Properties predicted by machine learning for possibly hypothetical materials (not calculations):

ML-r²SCAN run on Fe5SiSb3 (P63/mcm), (11-20) surface finished: surface energy = 0.6 J/m2
ML-r2SCAN+rVV10 with HSE06 band edges run on Fm-3m Ca(110) on I-42d ZnSnP2(110) (remark: this method failed a lab check) finished: electron barrier = 0.6 eV
ML-r²SCAN run on GaN(0001) contacted by NiSb finished: interface energy = 1.6 J/m²
ML-HSE06 run on YSb3O9 (P21/m), Sn on Y's site (remark: further charges may be stable) finished: transition level above valence band (0/-1) = 2.7 eV